At the ML-DFT-r2SCAN level, hexagonal HfCo6P4 (space group P-6m2) shows an E_f of -0.67 eV/atom.

At the ML-DFT-r2SCAN level, Zr2TiVAt6Ir (space group P1) shows an E_f of -0.68 eV/atom.